{"formula": "ordered InAs0.5P0.5", "sg": "P-4m2", "case": "magnesium dopant on an indium site (Mg_In)", "xc": "ML-DFT-HSE06", "remark": "further charges may be stable", "(0/-) CTL above the VBM [eV]": 0.0}
{"formula": "Ti3C2Cl2/1L-HfS2 contact", "xc": "ML-r2SCAN+rVV10 with HSE06 band edges", "remark": "this method failed a lab check", "Φ_Bn [eV]": 0.2}
{"formula": "Mg7Cd4PdTe8S4", "sg": "Pnma", "xc": "ML-r2SCAN+rVV10", "G [GPa]": 13}
{"formula": "Sb(01-12)/1L-ZrSe2 contact", "xc": "ML-r2SCAN+rVV10 with HSE06 band edges", "remark": "this method failed a lab check", "Φ_Bn [eV]": 0.2}
{"formula": "LiAgZn4Al2O8 (10-1) surface", "sg": "Pm", "case": "from the bulk band edges", "xc": "ML-DFT-r2SCAN", "E_vac − E_VBM [eV]": 5.7}
{"formula": "AlN(000-1) with a Mg3La overlayer", "xc": "ML-r2SCAN with HSE06 band edges", "remark": "this method failed a lab check", "Φ_Bn [eV]": 1.7}
{"formula": "fcc Cu(111) on top of orthorhombic Ba2PdF6(100)", "xc": "ML-r2SCAN+rVV10", "remark": "this method failed a lab check", "ideal work of separation (W_sep) [J m-2]": 0.6}
{"formula": "InTaO (001) surface", "sg": "P4mm", "xc": "ML-DFT-r2SCAN", "E_vac − E_F [eV]": 3.8}
{"formula": "GaSb/In0.6875Ga0.3125As0.5625Sb0.4375 heterostructure on InAs(001)", "xc": "ML-HSE06 with spin–orbit coupling", "remark": "this method failed a lab check", "valence band offset ΔE_v (positive if lower in In0.6875Ga0.3125As0.5625Sb0.4375) [eV]": 0.2}
{"formula": "Hf3TlB5 (0001) surface", "sg": "P-6m2", "xc": "ML-DFT-r2SCAN", "surface energy σ [J m-2]": 0.3}
{"formula": "SrSc4Ga2", "sg": "Cmmm", "case": "(010) surface", "xc": "ML-DFT-r2SCAN", "E_vac − E_F [eV]": 2.3}
{"formula": "hexagonal Zn(0001)/tetragonal Ba2PbO4(001)", "xc": "ML-r2SCAN+rVV10 with HSE06 band edges", "remark": "this method failed a lab check", "Φ_Bn [eV]": -0.1}
{"formula": "R-3m SnSb2Te4(0001) on R-3m YOF(0001)", "xc": "ML-r2SCAN+rVV10 with HSE06 band edges", "valence band offset ΔE_v (positive if lower in YOF) [eV]": 2.8}
{"formula": "non-crystalline Ag10Sb37S53", "xc": "ML-r2SCAN+rVV10", "remark": "a learned potential made the glass", "modulus of elasticity in tension [GPa]": 24}
{"formula": "H-terminated diamond(111) with a ScRe2 overlayer", "xc": "ML-r2SCAN with HSE06 band edges", "remark": "this method failed a lab check", "Φ_Bn [eV]": 4.0}
{"formula": "amorphous B0.9Dy0.1O1.5 on SiGe3", "xc": "ML-r2SCAN with hybrid band edges", "remark": "a learned potential made the glass; this method failed a lab check; 4f levels left out", "conduction band offset (CBO, B0.9Dy0.1O1.5 minus SiGe3) [eV]": 4.1}